| Crystal | Symmetry | Theory | Total (electronic + ionic) dielectric constant |
|---|---|---|---|
| K3Sr2MgP3O12 | No. 4 | ML-DFT-PBEsol | 8.7 |
| CaMg4S5 | No. 12 | ML-r2SCANh | 14.4 |
| NaRhF4 | No. 60 | ML-r2SCAN+U, with HSE06's ε∞ | 4.84 |
| ZnPtTeO6 | No. 149 | ML-r2SCAN+U | 11.8 |
| Ba4Nb3F23 | No. 9 | ML-r2SCAN and HSE06 | 10.8 |
| Al3GaSe3 | No. 58 | ML-r2SCAN and r2SCAN+rVV10 | 11.7 |
| Sr3Ni2O4F2 | I4/mmm | ML-r2SCAN and HSE06 | 12.4 |
| CrSn2S5 | No. 72 | ML-r2SCAN+rVV10 | 12.2 |